# Approximate values from a learned model for known or invented materials (not simulated directly)

Within ML-r2SCAN+rVV10 with HSE06 band edges, P63/mmc MoS2(0001) on P21/c As2Se3(010) is found to have a valence offset (film less substrate) of 0.0 eV.
orthorhombic ZnSiN2(010)/chalcopyrite AgGaTe2(101) was studied in ML-r2SCAN+rVV10 with HSE06 band edges, where its valence offset (film less substrate) equals -1.8 eV.
cubic BaSnO3(110)/cubic TiNiSn(110) was studied in ML-r2SCAN+rVV10 with HSE06 band edges, where its valence offset (film less substrate) equals -2.8 eV.
Within ML-r2SCAN+rVV10 with HSE06 band edges, P21/c GeS2(001) on F-43m InP(111)B is found to have a valence offset (film less substrate) of -2.0 eV.
cubic NaCl(100)/hexagonal WSe2(0001) was studied in ML-r2SCAN+rVV10 with HSE06 band edges, where its valence offset (film less substrate) equals -2.5 eV.
β-PbF2(111)/cubic BaF2(111), lattice match 3 was studied in ML-r2SCAN+rVV10 with HSE06 band edges, where its valence offset (film less substrate) equals 2.1 eV.
P21/c SrBiO3(10-1) on I-42d AgAlS2(101) was studied in ML-r2SCAN+rVV10 with HSE06 band edges, where its valence offset (film less substrate) equals 0.1 eV.
Within ML-r2SCAN+rVV10 with HSE06 band edges, tetragonal TlInSe2(211)/trigonal BaSb2O6(11-20) is found to have a valence offset (film less substrate) of 3.3 eV.
tetragonal ZnF2(101)/hexagonal BeO(0001)B, lattice match 2 was studied in ML-r2SCAN+rVV10 with HSE06 band edges, where its valence offset (film less substrate) equals -0.9 eV.
I-42m Cu2HgGeS4(110) on P4/mmm K2PtCl4(001) was studied in ML-r2SCAN+rVV10 with HSE06 band edges, where its valence offset (film less substrate) equals 0.0 eV.
hexagonal GaN(11-20)/rhombohedral Ba2NF(10-14) was studied in ML-r2SCAN+rVV10 with HSE06 band edges, where its valence offset (film less substrate) equals -0.3 eV.
Within ML-r2SCAN+rVV10 with HSE06 band edges, cubic SrS(100)/hexagonal CaTa4O11(11-20) is found to have a valence offset (film less substrate) of 1.9 eV.
Within ML-r2SCAN+rVV10 with HSE06 band edges, trigonal Te(10-10)/rhombohedral LaCuO2(11-20) is found to have a valence offset (film less substrate) of 1.0 eV.
Within ML-r2SCAN+rVV10 with HSE06 band edges, HfO2(010) (Pbca)/cubic TlBr(110) is found to have a valence offset (film less substrate) of -1.9 eV.
Within ML-r2SCAN+rVV10 with HSE06 band edges, rock-salt LiI(100)/tetragonal BaSrTi2O6(100) [perovskite (110)] is found to have a valence offset (film less substrate) of 1.4 eV.
orthorhombic InS(100)/rhombohedral NaInSe2(10-14) was studied in ML-r2SCAN+rVV10 with HSE06 band edges, where its valence offset (film less substrate) equals -1.0 eV.